ML estimates for known or invented materials (not first-principles results):

ML-r²SCAN+rVV10 gives Sn2BrO2F3 (R3m) an estimated energy gap of 1.75 eV.
ML-r2SCAN predicts that trigonal TaCs2F6 (P-3m1) has a conduction-band effective mass of 25.5 m_e.
ML-r²SCAN with HSE06 band edges gives N on O's site in La2ScAlO6 (P21/c) (remark: further charges may be stable) a (0/−) level relative to the valence band maximum of 2.05 eV.
an ML model of the study of a defect (r²SCAN, against HSE06's band edges) predicts that a H_i center in cubic Ga5Bi3O12 (Ia-3d) (remark: further charges may be stable) has an E_form (mid-gap Fermi level, growth conditions favoring the defect) of 1.05 eV.
ML-r2SCAN predicts that tetragonal Hg2Be6MgN6 (P4/nmm) has an estimated energy gap of 0.88 eV.
ML-r²SCAN+U+rVV10 predicts that Rb2CuO6 (P42/mnm) has a rigidity modulus of 12.5 GPa.
ML-r²SCAN with HSE06's shift gives non-crystalline Si–Te (11 at.% Si and 89 at.% Te) (remark: a learned potential made the glass; this method failed a lab check) an estimated Tauc bandgap Eg of 0.62 eV.
ML-r²SCAN with hybrid band edges gives Sc0.6Mg0.4O0.95N0.24/GaN (remark: a learned potential made the glass; this method failed a lab check) a conduction-edge offset (insulator relative to the semiconductor) of 1.19 eV.